{"formula": "AgKS", "sg": "#129", "xc": "ML-r2SCAN and r2SCAN+rVV10", "εs": 11.6}
{"formula": "amorphous SiO2/HfO2 with an oxide layer of F, at 3.6×10¹⁴ cations/cm²", "xc": "ML-DFT (r2SCAN)", "remark": "a learned potential made the glass; this method failed a lab check; the HfO2 is largely crystalline", "Vt shift [V]": -0.978}
{"formula": "TaVAg3As6O22", "sg": "P-1", "xc": "ML-hybrid DFT (HSE06)", "estimated energy gap [eV]": 1.82}
{"formula": "HfS2", "sg": "P-3m1", "case": "Fe on Hf's site", "xc": "ML-r2SCAN+rVV10 with HSE06 band edges", "remark": "further charges may be stable", "transition level ε(-1/0) measured from the VBM [eV]": 0.55}
{"formula": "Be10Cr3N18SiSr6", "sg": "#31", "xc": "ML-hybrid DFT (HSE06)", "estimated energy gap [eV]": 2.28}
{"formula": "CaIn2S4", "sg": "R-3m", "xc": "ML-evGW0", "estimated energy gap [eV]": 2.37}
{"formula": "V3Pb/a-SiO2 stack", "xc": "ML-DFT (r2SCAN)", "remark": "a learned potential made the glass", "W_sep (unrelaxed) [J m⁻²]": 0.23}
{"formula": "C16H28Ti6O16U2", "sg": "P212121", "xc": "ML-r2SCAN+rVV10", "estimated energy gap [eV]": 1.42}
{"formula": "monolayer ZrS3 on VSe2", "xc": "ML-r2SCAN+rVV10", "Wad (unrelaxed) [J m⁻²]": 0.29}
{"formula": "Ba3O9Sc4", "sg": "#176", "xc": "ML-DFT (r2SCAN)", "electronic part of the relative permittivity (εel)": 4.07}
{"formula": "PdSc2Sn", "sg": "#225", "case": "Sc_Pd–Pd_Sc double antisite, charge: 0", "xc": "ML-DFT (r2SCAN)", "swap energy ΔE_swap for two nearby atoms [eV]": 1.27}
{"formula": "a-Zn–Sn–Ga–O (14.4 at.% Zn, 14.4 at.% Sn, 11.2 at.% Ga and 60 at.% O)", "xc": "ML-r2SCAN+rVV10", "remark": "a learned potential made the glass", "modulus of elasticity in tension [GPa]": 116}